Q: What does ML-r2SCAN with HSE06 band edges give for Al on Zn's site in Zn8TeSe7 (space group F-43m) (remark: further charges may be stable)?
A: The (+/0) level relative to the valence band maximum is 2.10 eV.

Q: What does ML-r2SCAN+rVV10 give for a neutral Y vacancy in NaTl2YCl6 (space group P21/c) (Y-rich)?
A: The energy of formation is 11.65 eV.

Task: estimate the ML-r2SCAN meta-GGA result for Sn$_{2}$MgNi$_{9}$ (space group #166).
Answer: Drude plasma energy ħΩ_p 3.05 eV

Q: What does ML-r2SCAN+rVV10 with HSE06 band edges give for monolayer phosphorene on Co(0001) (remark: this method failed a lab check)?
A: The Schottky barrier to the conduction band is 0.57 eV.

Q: What does ML-r2SCAN meta-GGA give for Mg$_{5}$URe$_{2}$Mo$_{3}$O$_{24}$ (space group #1)?
A: The effective mass of electrons is 36 mₑ.

Task: estimate the ML-r2SCANh result for TlY$_{4}$S$_{3}$ (space group #194).
Answer: estimated electronic band gap 0.00 eV

Q: What does ML-r2SCAN+rVV10 with HSE06 band edges give for a Re (0001) coating on YOF (0001)?
A: The Schottky barrier to the conduction band is 2.97 eV.

Task: estimate the ML-r2SCAN meta-GGA result for Ba in Mo at 600 K.
Answer: free energy of grain boundary segregation -2.54 eV

Q: What does ML-r2SCAN meta-GGA give for a neutral missing In atom in K$_{3}$Ca$_{3}$In$_{2}$N$_{4}$ (space group #147) (under indium-rich conditions)?
A: The energy of formation is 1.55 eV.

Q: What does ML-r2SCAN meta-GGA give for ZnIr (021) (space group #63)?
A: The workfunction is 4.69 eV.

Task: estimate the ML-r2SCAN meta-GGA result for Sr$_{10}$(PO$_{4}$)$_{6}$Se (space group #166).
Answer: shear modulus μ 43.1 GPa

Q: What does ML-r2SCAN meta-GGA give for HfV$_{3}$C$_{4}$ (space group #12)?
A: The electron-phonon resistivity at 300 K is 67 μΩ cm.

Q: What does ML-r2SCAN+U give for Li$_{5}$Pd$_{3}$O$_{8}$ (space group #166)?
A: The Drude plasma energy ħΩ_p is 1.44 eV.

Task: estimate the ML-r2SCAN meta-GGA result for Mg(NH$_{2}$)$_{2}$ (space group #14).
Answer: optical dielectric constant 2.55

Q: What does ML-HSE06 hybrid DFT give for YScAl$_{2}$O$_{6}$ (space group #1)?
A: The estimated electronic band gap is 6.38 eV.

Q: What does ML-r2SCAN+rVV10 give for amorphous B60H40 at 2.262 g/cm³ (remark: a learned potential made the glass)?
A: The formation energy per atom (E$_{form}$) is 0.17 eV/atom.